{"formula": "InAlAs₂ (001) with a Mo₃S₄ overlayer", "xc": "ML-r2SCAN with HSE06 band edges", "remark": "this method failed a lab check", "Schottky barrier height for electrons [eV]": 0.64}
{"formula": "HfMn2ZnSi5", "sg": "P2/m", "xc": "ML-DFT (r2SCAN)", "shear modulus G [GPa]": 108}